| compound | space group | case | functional | remark | result |
|---|---|---|---|---|---|
| monoclinic LiSbS2 | C2/c | - | ML-r²SCAN+D4 | - | estimated E_gap 0.83 eV |
| cubic CaHf3ZnCd2Se10 | P2_13 | (100) facet | ML-r2SCAN | - | ionization potential (IP) 5.87 eV |
| Tb on AlSb(110) | - | - | ML-r2SCAN | - | γ_int -1.78 J/m2 |
| monoclinic Rb5IO6 | C2/m | rubidium-on-iodine antisite (Rb_I) | ML-r²SCAN with HSE06 band edges | further charges may be stable | charge-state transition level (0/-1) referenced to the VBM 1.45 eV |
| Zn2Zr3Pd9P7 | P-6 | (21-30) surface | ML-r²SCAN+rVV10 | - | surface energy per unit area 1.49 J/m2 |
| anti-Ruddlesden-Popper Ca4P2O(101)/cubic Si(100), fit 4 | - | - | ML-r²SCAN+rVV10 with HSE06 band edges | - | valence band discontinuity ΔEv (positive if higher in the film) -0.57 eV |
| TaVO5 | Pnma | (001) surface | ML-r2SCAN | - | ionization potential (IP) 8.59 eV |
| Cr2RuSe4 | P-1 | - | ML-r2SCAN | - | clamped-ion permittivity ε∞ computed with the r2SCAN functional 16.1 |
| orthorhombic Ti3NbN2 | Cmcm | nitrogen vacancy (V_N) diffusion, path: the easiest | ML-r²SCAN on a learned potential's paths | - | diffusion barrier 2.86 eV |
| Al0.8Mg0.2O1.4/4H-SiC insulator-semiconductor interface | - | - | ML-r²SCAN with hybrid band edges | a learned potential made the glass; this method failed a lab check | conduction band discontinuity ΔEc (positive if higher in the insulator) 0.84 eV |
| Ti2Ga on BP(001) | - | - | ML-r2SCAN | - | γ_int 0.88 J/m2 |
| cubic TaNb2Ni | F-43m | - | ML-r2SCAN | - | shear modulus 57 GPa |
| ZrIr2 on CdZnTe2(001) | - | - | ML-r²SCAN with HSE06 band edges | this method failed a lab check | n-type Schottky barrier 0.77 eV |
| monoclinic InNHCl | P2_1/c | - | ML-HSE06+D3 | - | estimated E_gap 3.33 eV |
| Ra2ZrO4 | I4/mmm | - | ML-r2SCAN | - | ion-clamped dielectric constant 4.23 |
| rhombohedral CsCoF3 | R-3c | - | ML-r²SCAN+U | - | effective mass of holes 20.8 m₀ |
| Cs8AuIn8Ga3 | R-3c | In and Au on each other's sites, charge: 0 | ML-r2SCAN | - | defect formation energy E_form of a closely spaced antisite pair 0.61 eV |
| bilayer of Cr3S4 | - | - | ML-r²SCAN+rVV10 | this method failed a lab check | interlayer separation energy 0.366 J/m2 |
| tetragonal Ca3MgGe3 | P-4m2 | - | ML-r2SCAN | - | estimated E_gap 0.00 eV |
| Na2Ga2As3 | P21/c | - | ML-HSE06 with spin-orbit coupling where it matters, over all directions | - | electron band mass 0.268 m₀ |
| AlAs0.75P0.25/In0.0625Al0.4375Ga0.5As on GaAs(001) | - | - | ML-HSE06+SOC | this method failed a lab check | conduction band discontinuity ΔEc (positive if higher in the second layer) 0.35 eV |
| hexagonal WN(10-12) on hexagonal MoSe2(0001) | - | - | ML-r²SCAN+rVV10 with HSE06 band edges | this method failed a lab check | n-type Schottky barrier 0.57 eV |
| tetragonal Y2Co4O8Te | I4/mmm | (001) facet | ML-r²SCAN+rVV10 | - | ionization potential (IP) 5.18 eV |
| RaBaWO5 | Pnma | - | ML-r2SCAN | - | estimated E_gap 3.24 eV |
| ReRuP | Pnma | - | ML-r2SCAN | - | estimated E_gap 0.00 eV |
| orthorhombic Ba2La3Ag6Sn4Pt4 | Cmce | - | ML-r2SCAN | - | compression modulus 75 GPa |
| NaSbO3/CaSn0.5Ge0.5O3, coherently strained to (001)-oriented SrTiO3 | - | - | an ML model of a dielectric-dependent hybrid+SOC | this method failed a lab check | conduction band discontinuity ΔEc (positive if higher in the second layer) 1.60 eV |
| MgCo2 | Imma | - | ML-r2SCAN | - | electron-phonon resistivity at 300 K 9.5 uOhm cm |
| orthorhombic Ac2CuS | Cmcm | - | ML-r²SCAN+rVV10 | - | shear modulus 25.1 GPa |
| amorphous La52Ca48 oxynitride with 7% N | - | - | ML-r²SCAN+rVV10 | a learned potential made the glass | density ρ 4.85 g/cm³ |
| TaH4PtN2O2 | P21 | neutral O vacancy, O-rich | ML-HSE06 | - | formation enthalpy 4.29 eV |
| monoclinic KClSe3 | P2_1/c | arsenic-for-selenium substitution (As_Se) | ML-HSE06 | further charges may be stable | charge-state transition level (0/-1) referenced to the VBM 1.03 eV |